Surrogate-model predictions

Q: What does ML-estimated HSE06 give for the Ti-Cl pair (Ti_C–Cl_C) in 3C-SiC?
A: The binding energy E_b ((Cl_C–Ti_C) (q = +2) from Cl_C (q = +2) + Ti_C (q = 0), energy cost of separating the pair) is 0.36 eV.

Task: estimate the ML-estimated HSE06 result for the Ti-Be pair (Ti_Hf–Be_Hf) in monoclinic HfO2.
Answer: binding energy E_b ((Be_Hf–Ti_Hf) (q = 0) from Be_Hf (q = 0) + Ti_Hf (q = 0), energy cost of separating the pair) 0.44 eV

Task: estimate the surrogate HSE06 result for the S-Ni pair (S_O–Ni_Al) in α-Al2O3 (R-3c, no. 167) (remark: shallow levels aren't counted).
Answer: (-2/-3) CTL below the CBM 0.45 eV